# A fitted model's guesses for materials that may not exist (not calculations)

We ran ML-r2SCAN+rVV10 on a Cu3Au(111)/TiSb2(110) stack (remark: this method failed a lab check) and found that its work per unit area to separate the interface into two free surfaces is 2.30 J m⁻².